Surrogate-model predictions

film of C49 ZrSi₂ (010) on orthorhombic Cu₃Ge (001) / estimated r2SCAN+rVV10 / work of separation (WoS) 2.8 J/m²
film of α-Pt₂Si (112) on monoclinic MgMoO₄ (110) / estimated r2SCAN+rVV10 (remark: this method failed a lab check: work of separation) / work of separation (WoS) 0.4 J/m²
film of cubic TaN (100) on tetragonal CuBSe₂ (110) / estimated r2SCAN+rVV10 (remark: this method failed a lab check: work of separation) / work of separation (WoS) 1.1 J/m²
film of orthorhombic Pd₃Te₂ (021) on tetragonal TiGa₃ (001) / estimated r2SCAN+rVV10 / work of separation (WoS) 2.6 J/m²